Predictions of a model fitted to DFT for materials that may not exist:

Task: estimate the ML-r2SCAN meta-GGA result for AlGaN2(000-1) contacted by FeGe.
Answer: interface energy 2.24 J/m^2

Task: estimate the ML-r2SCAN meta-GGA result for CdSe(10-10) contacted by Pt2Si.
Answer: interface energy 1.09 J/m^2